Machine-learning estimates, not calculations

At the ML-estimated r2SCAN+rVV10 level, Zr(0001) on B-ended NbB2(0001) (aluminium diboride structure) (remark: this method has passed no lab check, and failed one on pairs that react) shows an interfacial cleavage energy of 7.1 J/m2.